Surrogate-model predictions

| Formula | Method | Remark | Work of separation [J/m²] |
|---|---|---|---|
| Pm-3m LuMg(111) on Pmmn Cu3Sn(100) | ML-r2SCAN+rVV10 | - | 2.49 |
| C2/m CuAl(001) on P-4m2 AlInAs2(100) [zincblende (110)] | ML-r2SCAN+rVV10 | this method failed a lab check: work of separation | 1.72 |
| NbIr(101)/TiSb2(112) | ML-r2SCAN+rVV10 | - | 2.91 |
| P63/mmc Ho(10-10) on I41md TaP(103) | ML-r2SCAN+rVV10 | - | 3.37 |
| VTc(110)/W2C(101) | ML-r2SCAN+rVV10 | - | 5.01 |
| interface between Cu(001) and Si-terminated V3Si(111) | ML-r2SCAN+rVV10 | this method has passed no lab check, and failed one on pairs that react | 3.33 |
| body-centered cubic W(110)/TaTe2(20-1) | ML-r2SCAN+rVV10 | - | 1.61 |
| Pnma IrSi(011) on P-3m1 PtTe2(0001) | ML-r2SCAN+rVV10 | - | 1.02 |
| P-3m1 MgBe2N2(0001) on Immm K2PtS2(011) | ML-r2SCAN+rVV10 | - | 0.4 |
| YB2(10-11)/ScS(100) | ML-r2SCAN+rVV10 | - | 1.39 |
| CuInSe2(110)/BiSe2(100) | ML-r2SCAN+rVV10 | - | 0.7 |
| NbAs(001)/monoclinic MoO2(100) | ML-r2SCAN+rVV10 | - | 3.16 |